Machine-learning estimates, not calculations

- monoclinic HfO$_{2}$ (space group P2$_{1}$/c), pair made of a lithium atom occupying a hafnium lattice site and interstitial oxygen: surrogate HSE06 (remark: shallow levels aren't counted) transition level above valence band (+1/0) 1.1 eV